The numbers that follow are not calculations or measurements: all are machine-learned estimates of what the specified method would give. Some random noise has been added.

Estimated relaxed work of separation for Bi(0001) on Ta-ended aluminium diboride-type TaB2(0001) with Cl at a coverage of 2.14 ML where the two meet (remark: not checked against measurements) (ML-estimated r2SCAN): 0.01 J/m2.
Note that the ML-estimated r2SCAN bulk-to-interface transfer energy (dopant energy at the best interface site minus that in the semiconductor) for vanadium at an interstitial site at the interface between amorphous Ga2O3 and Si(001) (remark: an idealized interface; a learned potential made the glass) is -0.3 eV.
Here the relaxed film-substrate work of separation for the In(101)/HfC(001) (rock salt structure) boundary decorated with 5.1e14 N atoms per square centimetre (remark: this method has passed no lab check, and failed one on pairs that react) is given by ML-estimated r2SCAN+rVV10 as 1.3 J/m².
At the ML-estimated r2SCAN level, the interfacial work of separation (both surfaces relaxed, impurity retained by the one that binds it more strongly) for a layer of Ir(111) on a substrate of LaPO4(001) (monazite structure) with an amount of Mg equivalent to 0.29 ML sandwiched between them (remark: not checked against measurements) is about 0.95 J/m2.
Our ML-estimated HSE06 estimate of the binding energy for a complex of one Ta atom in place of a host Ge atom and substitutional Al on the Ge site at nearest-neighbour separation in SiGe (F-43m) (remark: all defects neutral) is 1.2 eV.
What does ML-estimated r2SCAN give for the interfacial dopant segregation energy of a substitutional Mg atom sitting between the Hf5Si3 (Mn5Si3 type) film and the Si(111) surface (remark: an idealized interface)? -2.2 eV.
With exchange and correlation described by ML-estimated r2SCAN, the relaxed work of adhesion for V-ended VB2(0001) (aluminium diboride structure) covered first with 1.14 ML of H and then with Tl(0001) (remark: not checked against measurements) is 0.7 J/m².
Next is interstitial Zr at the interface of ZrGa2 (relaxed from COD 1522709) on Ge(001) (remark: an idealized interface), where ML-estimated r2SCAN puts the best-site segregation energy (interface minus semiconductor interior) at about -4.00 eV.
Within ML-estimated HSE06, the binding energy (energy released when two neutral defects form a neutral pair) for one Cr atom in place of a host Ge atom directly beside a substitutional Te atom in germanium comes to 2.0 eV.
We report the ML-estimated r2SCAN bulk-to-interface transfer energy (dopant energy at the best interface site minus that in the semiconductor) for an extra Nb atom between lattice sites at the junction of ZrGe2 and Si(001) (remark: an idealized interface) as -1.6 eV.
